Ca1 In2 Te4 [Cccm, #66] | ML-r2SCAN+rVV10 | energy spacing of the two uppermost valence bands: 0.011 eV